# Output of a DFT surrogate (not first-principles results)

Task: estimate the ML-r2SCAN+rVV10 result for potassium chromium zirconium sulfide (KCrZrS4) (P2/m).
Answer: K0 39.6 GPa

Task: estimate the ML-r2SCAN+rVV10 result for amorphous Al80Ca20 oxide (remark: a learned potential made the glass).
Answer: E-modulus 121 GPa

Task: estimate the ML-r2SCAN+rVV10 result for CaY17HfSb9As4 (P2/m).
Answer: estimated bandgap 0.00 eV

Q: What does an ML model of a dielectric-dependent hybrid + SOC give for the β-In0.5Ga1.5O3/β-AlGaO3 heterojunction, (001) orientation, at the in-plane lattice constant of β-Al0.75In0.25GaO3 (remark: this method failed a lab check)?
A: The electron barrier from β-In0.5Ga1.5O3 into β-AlGaO3 is 1.23 eV.

Task: estimate the ML-r2SCAN+rVV10 with HSE06 band edges result for monolayer GeS on Al(100) (remark: this method failed a lab check).
Answer: Ec − EF at the interface 0.91 eV

Q: What does ML-r2SCAN+rVV10 give for LuPSe3 (P21)?
A: The estimated bandgap is 1.19 eV.

Task: estimate the ML-r2SCAN+rVV10 result for TiH2 (112) (I4/mmm)/Si (100) (Fd-3m), lattice match 2 (remark: this method failed a lab check).
Answer: interfacial work of separation 2.18 J/m²

Task: estimate the ML-r2SCAN+rVV10 result for non-crystalline Hf28.1La10.9O37.8N23.2 (remark: a learned potential made the glass).
Answer: density (d) 8.70 g/cm³

Task: estimate the ML-HSE06 result for Va_Ti in intermetallic LiTiPdGa (F-43m) (remark: further charges may be stable).
Answer: donor level (+1/0) above Ev 0.18 eV

Task: estimate the ML-r2SCAN+rVV10 result for non-crystalline S-Bi-Sn (17 at.% Bi and 16 at.% Sn, balance S) (remark: a learned potential made the glass).
Answer: density (d) 4.31 g/cm³

Q: What does ML-r2SCAN+rVV10 give for K2CdSiSe4 (Pca21)?
A: The isotopically pure average lattice thermal conductivity at 300 K (r2SCAN, BTE) is 0.50 W/m-K.

Q: What does ML-r2SCAN give for the LaRh2/Si (001) metal-semiconductor junction?
A: The interface energy E_int is -0.88 J/m².

Q: What does ML-r2SCAN give for intermetallic LaSc2Cu9 (R-3m)?
A: The estimated bandgap is 0.00 eV.

Task: estimate the ML-r2SCAN result for intermetallic SrTiTaNb (P-4).
Answer: unscreened plasma frequency 3.07 eV

Task: estimate the ML-HSE06 result for the (0001) surface of Ca3Ga2P4 (P63/m) (from the bulk band edges).
Answer: E_vac − E_VBM 4.03 eV

Q: What does ML-r2SCAN+rVV10 with HSE06 band edges give for Fm-3m NiO(100) on P63/mmc WSe2(0001)?
A: The hole barrier from NiO into WSe2 is -0.71 eV.

Q: What does ML-HSE06 give for Va_F in potassium sodium copper fluoride (KNaCuF6) (P312) (remark: further charges may be stable)?
A: The donor level (+1/0) above Ev is 1.12 eV.

Q: What does ML-r2SCAN+rVV10 give for a (1 2 1) slab of strontium hafnium titanium oxide (Sr2HfTiO6) (I4/m)?
A: The E_vac − E_VBM is 6.20 eV.

Q: What does ML-r2SCAN give for intermetallic BaCu4In (1 0 0) (Cmmm)?
A: The surface energy γ is 0.78 J/m².

Task: estimate the ML-r2SCAN result for Ti2Ni2SeAsAl2 (P-4m2).
Answer: shear modulus 55 GPa

Task: estimate the ML-r2SCAN with HSE06 band edges result for the PdCu/AlGaN2 (10-10) metal-semiconductor junction (remark: this method failed a lab check).
Answer: Ec − EF at the interface 2.31 eV

Task: estimate the ML-r2SCAN result for intermetallic ErIr3Ni (Pm-3m).
Answer: K0 237 GPa

Q: What does an ML model of the study of a defect (r2SCAN, against HSE06's band edges) give for Mg_i in ordered In1.5Al0.5O3 (R-3) (remark: further charges may be stable)?
A: The defect formation energy (DFE) with EF at the center of the band gap, under defect-favoring growth conditions is 0.50 eV.

Q: What does an ML model of a dielectric-dependent hybrid + SOC give for the LaYO3/Ba0.5Sr0.5HfO3 heterojunction, (001) orientation, at the in-plane lattice constant of K0.5Na0.5NbO3 (remark: this method failed a lab check)?
A: The hole barrier from LaYO3 into Ba0.5Sr0.5HfO3 is 0.43 eV.